ML estimates for materials that may not exist (not calculations).

## Zr7Li2S9 (space group P-3m1, No. 164)
ML-HSE06 results
predicted energy gap: 0.0 eV